Estimated by a model fitted to DFT

[ML-predicted r2SCAN+rVV10] AgMg(110) on Sn-ended SrSnO3(010) (orthorhombic perovskite structure) (remark: this method failed a lab check: a work of adhesion's change between two substrates): interfacial work of separation = 2.11 J/m²
[ML-predicted r2SCAN+rVV10] cubic Cu3Au(110) on a monoclinic LuTaO4(010) substrate (remark: this method failed a lab check: work of separation): interfacial work of separation = 0.86 J/m²
[ML-predicted r2SCAN+rVV10] β-TeO3(01-12) on a cubic ZrO2(111) substrate: interfacial work of separation = 1.28 J/m²
[ML-predicted r2SCAN+rVV10] monoclinic Ni3Sn4(20-1) on a hexagonal TiB2(10-11) substrate: interfacial work of separation = 2.68 J/m²
[ML-predicted r2SCAN+rVV10] cubic SrPd2(100) on a tetragonal ZnGa2Se4(001) substrate (remark: this method failed a lab check: work of separation): interfacial work of separation = 2.5 J/m²
[ML-predicted r2SCAN+rVV10] cubic LaRh2(110) on a tetragonal ZnSiAs2(110) substrate (remark: this method failed a lab check: work of separation): interfacial work of separation = 2.57 J/m²
[ML-predicted r2SCAN+rVV10] monoclinic Pt6Si5(001) on a cubic Sc3InN(110) substrate: interfacial work of separation = 3.38 J/m²
[ML-predicted r2SCAN+rVV10] tetragonal Pt3Ge(112) on a cubic Ba3SnO(110) substrate: interfacial work of separation = 2.52 J/m²
[ML-predicted r2SCAN+rVV10] rhombohedral Sb(0001) on a trigonal Ta2C(01-11) substrate: interfacial work of separation = 1.42 J/m²
[ML-predicted r2SCAN+rVV10] P-6m2 MoC(10-10) on P42/mnm Ti2N(110): interfacial work of separation = 5.18 J/m²
[ML-predicted r2SCAN+rVV10] thortveitite-type Lu2Si2O7(110) on a tetragonal SmSF(001) substrate: interfacial work of separation = 0.75 J/m²
[ML-predicted r2SCAN+rVV10] tetragonal LaCuOS(001) on a cotunnite-type BaH2(100) substrate: interfacial work of separation = 1.58 J/m²
[ML-predicted r2SCAN+rVV10] face-centered cubic Pb(100) on a tetragonal Ba2ZrO4(001) substrate (remark: this method failed a lab check: work of separation): interfacial work of separation = 0.48 J/m²
[ML-predicted r2SCAN+rVV10] I4/mmm TiGa3(001) on Fm-3m ThGe(100): interfacial work of separation = 2.17 J/m²
[ML-predicted r2SCAN+rVV10] orthorhombic Rh2S3(100) on a cubic GeTe(100) substrate: interfacial work of separation = 1.2 J/m²
[ML-predicted r2SCAN+rVV10] Pnma NiSi(001) on Pna21 CdP2(010) (remark: this method failed a lab check: work of separation): interfacial work of separation = 1.43 J/m²
[ML-predicted r2SCAN+rVV10] hexagonal NbSi2(0001) on a half-Heusler LiAlSi(100) substrate (remark: this method failed a lab check: work of separation): interfacial work of separation = 2.45 J/m²
[ML-predicted r2SCAN+rVV10] body-centered cubic Mo(110) on a hexagonal ScB2(11-20) substrate: interfacial work of separation = 4.33 J/m²
[ML-predicted r2SCAN+rVV10] K(110)/YPO4(100) stack (remark: this method failed a lab check: a work of adhesion's change between two substrates): interfacial work of separation = 0.6 J/m²
[ML-predicted r2SCAN+rVV10] Fm-3m Pt(100) on Fddd Ag2SO4(111) (remark: this method failed a lab check: work of separation): interfacial work of separation = 1.43 J/m²
[ML-predicted r2SCAN+rVV10] cubic CoSi(100) on a tetragonal ZrSiSe(001) substrate: interfacial work of separation = 0.76 J/m²
[ML-predicted r2SCAN+rVV10] face-centered cubic Pt(100) on a tetragonal TiAl3(112) substrate: interfacial work of separation = 5.33 J/m²
[ML-predicted r2SCAN+rVV10] cubic ZrRu(100) on a hexagonal Nb3S4(11-20) substrate: interfacial work of separation = 2.56 J/m²
[ML-predicted r2SCAN+rVV10] rhombohedral Ni3C(10-14) on a cubic FeSi(100) substrate (remark: this method failed a lab check: work of separation): interfacial work of separation = 4.19 J/m²
[ML-predicted r2SCAN+rVV10] orthorhombic KCuO2(110) on a loellingite FeAs2(001) substrate: interfacial work of separation = 1.05 J/m²
[ML-predicted r2SCAN+rVV10] cubic GaP(110) on a ReO3-type ScF3(110) substrate: interfacial work of separation = 0.93 J/m²
[ML-predicted r2SCAN+rVV10] cubic LaS(100) on a TiO2(112) [I4_1/amd] substrate (remark: this method failed a lab check: work of separation): interfacial work of separation = 1.43 J/m²
[ML-predicted r2SCAN+rVV10] Cd(0001)/NbC(001) stack (remark: this method has passed no lab check, and failed one on pairs that react): interfacial work of separation = 1.1 J/m²
[ML-predicted r2SCAN+rVV10] P42/mnm Ti2N(210) on Fm-3m ZrO2(111) (remark: this method failed a lab check: work of separation): interfacial work of separation = 2.28 J/m²
[ML-predicted r2SCAN+rVV10] cubic K2PtCl6(110) on a rhombohedral MgAl2Se4(0001) substrate: interfacial work of separation = 0.15 J/m²
[ML-predicted r2SCAN+rVV10] tetragonal TiH2(101) on a cubic Pd3Sn(111) substrate: interfacial work of separation = 2.32 J/m²
[ML-predicted r2SCAN+rVV10] Ca(111) on CoSi(001) (FeSi structure) (remark: this method has passed no lab check, and failed one on pairs that react): interfacial work of separation = 2.57 J/m²